Zn₃Ir₂Sc₂ (space group C2/m) by ML-r2SCAN meta-GGA => Debye velocity 2.37 km/s
Mo₃La₂O₁₂ (space group P-42₁m) by ML-r2SCAN meta-GGA => highest piezoelectric harvester figure of merit 0.34 GPa